Rough figures, taken from calculations and perturbed at random

argutite (GeO2), Si_Ge substitutional defect immediately neighbouring the Ge vacancy by approximate HSE06 (remark: Si_Ge–v_Ge(+2) can rearrange into a lower defect; the host may rearrange around Si_Ge–v_Ge(0); Si_Ge–v_Ge can rearrange into a lower defect) -> position of the +2/0 level above the VBM -0.14 eV
wurtzite ZnO, first-neighbour pair formed by the S_O substitutional defect and Ag at a site normally held by Zn by approximate HSE06 (remark: Ag_Zn–S_O(+5) can rearrange into a lower defect; Ag_Zn–S_O(+5) has rearranged away from the named sites; the host may rearrange around Ag_Zn–S_O(+5); Ag_Zn–S_O(+5) may not be converged) -> E(+5/+3) − E_VBM 0.63 eV
4H-SiC, pair made of vanadium at the Si position and F at the C position by approximate hybrid DFT (HSE06) -> E(2+/0) - E_VBM 0.74 eV
alpha-quartz SiO2 [P3221], C at a Si site paired with a vacant O site by approximate HSE06 -> ε(-1/-2) − E_V 7.48 eV